Within ML-PBE0, rhombohedral TiZnO₃ in R3̄ is found to have a static relative permittivity of 24.
NaBiF4 in P4/mmm was studied in ML-r2SCAN, where its static relative permittivity equals 19.
rhombohedral W₂Ba₃O₉ in R3̄c was studied in ML-r2SCAN+U, where its static relative permittivity equals 17.
Within ML-r2SCAN+U, with HSE06's ε∞, orthorhombic MnAgAsO₄ in Pnma is found to have a static relative permittivity of 10.
Within ML-r2SCAN, orthorhombic NaAl(CO₃)(OH)₂ in Imma is found to have a static relative permittivity of 5.8.
Li3Cd2Cl7 in I4/mmm was studied in ML-r2SCAN and r2SCAN+rVV10, where its static relative permittivity equals 13.
rhombohedral DyCsS₂ in R3̄m was studied in ML-r2SCAN and r2SCAN+rVV10, where its static relative permittivity equals 12.
Within ML-r2SCAN, orthorhombic Ba₅Sb₂O₁₀ in Cmc2₁ is found to have a static relative permittivity of 18.
Within ML-r2SCAN+U, with HSE06's ε∞, cubic RuGd₃O₆ in Ia3̄ is found to have a static relative permittivity of 15.
Within ML-PBE0, monoclinic Nb₂SnZnO₈ in P2 is found to have a static relative permittivity of 23.
triclinic W₂Ti₅O₁₆ in P1 was studied in ML-r2SCAN and r2SCAN+rVV10, where its static relative permittivity equals 51.
trigonal BiGaAc₂O₈ in P3̄m1 was studied in ML-HSE06, where its static relative permittivity equals 19.
Within ML-r2SCAN and r2SCAN+rVV10, triclinic ordered Mg₀.₇₅Cd₀.₂₅SiAg₂Se₄ in P1̄ is found to have a static relative permittivity of 10.
Within ML-r2SCAN+U and HSE06, orthorhombic ZnCu₂O₃ in Pmmn is found to have a static relative permittivity of 12.
Within ML-r2SCAN and r2SCAN+rVV10, YTlTeSe2S2 in R-3m is found to have a static relative permittivity of 42.
tetragonal As₂CdSiSe₄ in I4̄2m was studied in ML-r2SCAN, where its static relative permittivity equals 12.
Within ML-r2SCAN, monoclinic K₂VO₆P in P2₁/c is found to have a static relative permittivity of 6.3.
Within ML-HSE06, monoclinic Mo₃ZrCl₂O₁₀ in C2/m is found to have a static relative permittivity of 12.
Within ML-r2SCAN and HSE06, monoclinic Re₂CuAgO₈ in C2/m is found to have a static relative permittivity of 7.
Within ML-r2SCAN and PBEsol+U, HgP2 in P43212 is found to have a static relative permittivity of 16.
Within ML-r2SCAN, trigonal GaPO₄ in P3₁21 is found to have a static relative permittivity of 5.6.
orthorhombic Ga₂PbO₄ in Ama2 was studied in ML-r2SCANh, where its static relative permittivity equals 17.
Within ML-r2SCAN, Ba2CaZnO4 in P-1 is found to have a static relative permittivity of 20.
Within ML-HSE06+D3, InOBr in R3m is found to have a static relative permittivity of 8.
NaBaP in P-62m was studied in ML-r2SCAN and r2SCAN+rVV10, where its static relative permittivity equals 18.
Within ML-r2SCAN and r2SCAN+rVV10, trigonal Ag₃CsS₂ in P3̄m1 is found to have a static relative permittivity of 7.
La3AsTeS2 in Cm was studied in ML-r2SCAN and r2SCAN+rVV10, where its static relative permittivity equals 20.
monoclinic Mg₃(AsO₄)₂·2H₂O in C2/c was studied in ML-r2SCAN, where its static relative permittivity equals 6.5.
Within ML-r2SCAN, Ba2Ti2NbAlO12 in P-1 is found to have a static relative permittivity of 17.
Within ML-r2SCAN and r2SCAN+rVV10, C16H10CuN12 in P-1 is found to have a static relative permittivity of 4.1.
Within ML-r2SCANh, CdPt(PO4)2 in C2/m is found to have a static relative permittivity of 8.
monoclinic Fe₃As₂O₈ in P2₁/c was studied in ML-r2SCAN+U, with HSE06's ε∞, where its static relative permittivity equals 9.